Machine-learning estimates, not calculations

V(110) on NiGe(011) | surrogate r2SCAN+rVV10 (remark: this method has passed no lab check, and failed one on pairs that react) | work of separation: 3.81 J/m²
fcc Co(111)/β′-TaRu(111) | surrogate r2SCAN+rVV10 | work of separation: 4.28 J/m²
tetragonal MnAl(001)/η′-Cu6Sn5(001) | surrogate r2SCAN+rVV10 | work of separation: 2.69 J/m²
Im-3m Na(111) on P63/mmc Mg(0001) | surrogate r2SCAN+rVV10 | work of separation: 0.69 J/m²
tetragonal Sr3Ti2O7(001)/defect chalcopyrite ZnIn2Se4(100) | surrogate r2SCAN+rVV10 | work of separation: 0.29 J/m²
hexagonal Nb4AlC3(0001)/cubic RbGeI3(110) | surrogate r2SCAN+rVV10 (remark: this method failed a lab check: work of separation) | work of separation: 1.91 J/m²
tetragonal AgYTe2(001)/cubic Lu2Ti2O7(100) | surrogate r2SCAN+rVV10 | work of separation: 1.07 J/m²
cubic CsCl(100)/cubic AlAs(110) | surrogate r2SCAN+rVV10 | work of separation: 0.71 J/m²
P63/mmc Ti2AlN(0001) on I4/mmm Ba2ZrO4(110) | surrogate r2SCAN+rVV10 (remark: this method failed a lab check: work of separation) | work of separation: 1.86 J/m²
hexagonal Dy(0001)/trigonal CaZn2P2(0001) | surrogate r2SCAN+rVV10 (remark: this method failed a lab check: work of separation) | work of separation: 2.16 J/m²
C49 ZrSi2(001)/tetragonal AgYTe2(100) | surrogate r2SCAN+rVV10 (remark: this method failed a lab check: work of separation) | work of separation: 0.95 J/m²
monoclinic Sr2Ru3O10(100)/hexagonal MoS2(0001) | surrogate r2SCAN+rVV10 (remark: this method failed a lab check: work of separation) | work of separation: 0.39 J/m²
cubic CuI(100)/cubic NaBr(100) | surrogate r2SCAN+rVV10 | work of separation: 0.26 J/m²
monoclinic ScNbO4(010)/wolframite InNbO4(010) | surrogate r2SCAN+rVV10 | work of separation: 2.03 J/m²
cubic Yb(110)/cubic FeRh(110) | surrogate r2SCAN+rVV10 | work of separation: 2.12 J/m²
rhombohedral Ti5Al2C3(0001)/orthorhombic Cu3Sn(021) | surrogate r2SCAN+rVV10 | work of separation: 3.49 J/m²